Cs2MnF5 [P4/mmm]; ML-r2SCAN+U; mh*: 3.9 m0
C9H13NOS2 [P2_1/m, monoclinic]; ML-r2SCAN+rVV10; mh*: 6.3 m0
Na2MgO4H4 [P2_1/c, monoclinic]; ML-r²SCAN; mh*: 10.4 m0
PuMnCl6 [C2/m, monoclinic]; ML-r2SCAN+U+rVV10; mh*: 2.74 m0